Machine-learning estimates, not calculations

When a Nb_Zr substitution next to a sulfur atom occupying an oxygen site in m-ZrO2 is calculated with surrogate HSE06 (remark: shallow levels aren't counted), the transition level above valence band (0/-1) is 4.28 eV.

When Mg replacing C next to vanadium replacing Si in 4H-carborundum is calculated with ML-predicted HSE06 (remark: shallow levels aren't counted), the (0/-) acceptor level below the conduction band is 1.63 eV.